# Predictions of a model fitted to DFT for real and hypothetical materials (not first-principles results)

AlInAs2 (001) [zincblende (100)] grown on HfSe3 (101) | ML-r2SCAN+rVV10 (remark: this method failed a lab check) | W_sep: 0.48 J/m2
Mn2PdRh3Se4 (P3m1) | ML-HSE06 | estimated energy gap: 0.00 eV
Ta2NiC3 (010) (#62) | ML-r2SCAN | work function Φ: 4.37 eV
Mn3Ta6O11 (#164) | ML-r2SCAN+U | E_f: -2.41 eV per atom
HfO2 (#29), Hf-site vanadium | ML-PBE0 (remark: further charges may be stable) | E(-1/0) - E_VBM: 2.51 eV
Mg in Ir at 600 K | ML-r2SCAN | grain boundary segregation free energy: -0.41 eV
AgCu2F5 (#11) | ML-r2SCAN+U | hole effective mass mh*: 8.9 m_e
NaErS2 (10-14) covered by LiBr (100), lattice match 3 | ML-r2SCAN+rVV10 with HSE06 band edges (remark: 4f levels left out) | valence band offset (LiBr relative to NaErS2): -1.14 eV